Calculated results with some random noise added

[approximate HSE] cubic scandium oxide, pair made of a N atom occupying an O lattice site and a vacancy on the Sc sublattice: (4+/2+) CTL above the VBM = 1.06 eV
[approximate HSE] monoclinic HfO2 (P21/c), C on O's site next to N on O's site (remark: the host may rearrange around C_O–N_O(+5); a level of C_O–N_O may be missing): (5+/3+) CTL above the VBM = 2.48 eV
[approximate HSE] HZO (HfZrO4) (Pc), vacancy on the O sublattice, ordered alloy: (-/2-) CTL above the VBM = 5.68 eV
[approximate HSE] sinoite (disilicon dinitride oxide), pair made of a C atom occupying a N lattice site and a C atom occupying a N lattice site: (2+/0) CTL above the VBM = 0.4 eV
[approximate HSE] anatase titanium dioxide (I4_1/amd), pair made of a Mg atom occupying a Ti lattice site and a Nb atom occupying a Ti lattice site (remark: the host may rearrange around Mg_Ti–Nb_Ti(+1)): (+/-) CTL above the VBM = 1.56 eV